Calculated results with some random noise added

Calculations on Al on Sc's site next to Zr on Sc's site in cubic Sc2O3 (space group Ia-3) with approximate HSE06 yield a transition level below conduction band (+1/0) of 0.7 eV.
Calculations on the titanium–hydrogen complex (Ti_{Al}–H_{i}) in α-Al2O3 (space group No. 167) with approximate HSE06 yield a transition level below conduction band (-1/-2) of 1.16 eV.
Calculations on the lithium–lithium complex (Li_{Ga}–Li_{Ga}) in hexagonal GaN with approximate HSE06 (remark: the host may rearrange around Li_Ga–Li_Ga(0); the host may rearrange around Li_Ga–Li_Ga(-1)) yield a transition level below conduction band (0/-1) of 1.51 eV.
Calculations on Nb on Hf's site next to Si on Hf's site in monoclinic HfO2 (space group P21/c) with approximate HSE06 yield a transition level below conduction band (+1/0) of 1.67 eV.
Calculations on S on N's site next to Ti on Al's site in wurtzite AlN (space group P63mc) with approximate HSE06 yield a transition level below conduction band (+2/+1) of 2.96 eV.